# Predictions of a model fitted to DFT for real and hypothetical materials

| Formula | Symmetry | Case | Theory | Remark | Result |
|---|---|---|---|---|---|
| KZr2CuBi2S8 | P21/m | - | ML-r²SCAN | - | electron mass (along c) 6.3 m_e |
| HfS3 (hafnium sulfide) | P2_1/m | fluorine substitutional on sulfur, growth conditions most conducive to defect formation | ML-r2SCAN+rVV10 with HSE06 band edges | further charges may be stable | formation energy with Fermi level at valence band top (charge +1) 0.25 eV |
| intermetallic V2RhIn | R3m | - | ML-r²SCAN | - | lowest plasmon 13.9 eV |
| Hf3Zr3MnP2 (hafnium zirconium manganese phosphide) | P-62m | - | ML-r²SCAN | - | cohesive energy with spin-orbit coupling 5.78 eV/atom |
| BaCs2SiO4 | C2/m | neutral silicon vacancy, Si-rich | ML-r²SCAN | - | change of net moment -0.02 μB |
| intermetallic HfBeZn4 | F-43m | - | ML-r²SCAN | - | interband ε2 (5 eV) 9.6 |
| Pb2Ni12CoV3Mn7 | I4/mcm | - | ML-r²SCAN | - | cohesive energy 4.28 eV/atom |
| IrAs2O4 | C2/m | - | ML-r²SCAN | - | resistivity times mean free path 46.0 ×10⁻¹⁶ Ω m² |